Machine-learning estimates, not calculations

crystal	space group	case	theory	result
θ-Al2O3	C2/m	N on O's site next to Zn on Al's site	estimated HSE06	binding energy (N_O²⁺ + Zn_Al⁰ ⇌ (N_O–Zn_Al)²⁺, positive means attraction) 2.21 eV
m-hafnia	-	Ag substituting for Hf paired with In substituting for Hf (Ag_Hf–In_Hf)	surrogate HSE06	binding energy (Ag_Hf⁰ + In_Hf⁰ ⇌ (Ag_Hf–In_Hf)⁰, positive means attraction) 0.82 eV